Surrogate-model predictions

W hopping between interstitial positions in monoclinic hafnium dioxide [P21/c] (q=+6) was studied in ML-predicted HSE06, where its migration barrier equals 2.47 eV.

Within surrogate r2SCAN, Mo migration by the vacancy mechanism in SiC [F-43m] (3C, on C's site, paired with a vacancy of C, charge 0) is found to have a migration barrier of 5.47 eV.

Within ML-predicted HSE06, Li on the Al site next to Mg on the Al site in alpha-aluminium oxide [R-3c] (remark: shallow levels aren't counted) is found to have a (+/0) level's depth below the conduction band minimum of 7.44 eV.

Li on the Ga site next to Sr on the Ga site in wurtzite gallium(III) nitride [P63mc] was studied in ML-predicted HSE06, where its pairing energy (isolated defects minus complex) for p-type limit, EF = Ev equals 1.81 eV.